## LiBa2GaGe2 in Pnma
ML-r2SCAN results
predicted band gap: 0.00 eV